Estimates for ideal, clean interfaces

Within ML-r2SCAN+rVV10, Zr(0001) deposited on scheelite-type CaMoO4(112) (remark: this method failed a lab check: a work of adhesion's change between two substrates) is found to have a work of separation of 2.7 J/m2.
Ni2In3(01-11) [P-3m1] on Nb3B2(100) [P4/mbm] was studied in ML-r2SCAN+rVV10, where its work of separation equals 3.6 J/m2.
Within ML-r2SCAN+rVV10, Ir(111) deposited on rock salt-type HfC(110) (remark: this method has passed no lab check, and failed one on pairs that react) is found to have a work of separation of 5 J/m2.
Within ML-r2SCAN+rVV10, P63/mmc Cd(10-11) on Fd-3m YPt2(110) is found to have a work of separation of 2.6 J/m2.
P4/mmm CuAu(001) on F-43m GaP(100) was studied in ML-r2SCAN+rVV10 (remark: this method failed a lab check: work of separation), where its work of separation equals 2.5 J/m2.
Within ML-r2SCAN+rVV10, Ba3In2O6(001) [I4/mmm] on AuBr(001) [P42/ncm] is found to have a work of separation of 0.3 J/m2.
Ti3Al(10-10) [P63/mmc] on Pd(111) [Fm-3m] was studied in ML-r2SCAN+rVV10, where its work of separation equals 5.4 J/m2.
RhSi(111) [P213] on InGaN2(010) [Pmc21] [wurtzite (10-10)] was studied in ML-r2SCAN+rVV10 (remark: this method failed a lab check: work of separation), where its work of separation equals 3 J/m2.